Estimated by a model fitted to DFT

ML-r²SCAN+rVV10 predicts that Sc3InN(111) (Pm-3m) on a DyH2(111) (Fm-3m) substrate has an ideal work of separation of 2 J/m².